Machine-learning estimates for real and hypothetical materials.

When Mo2Zn9Sc3 [P-3m1] is calculated with ML-r2SCAN, the characteristic Debye temperature Θ is 367 K.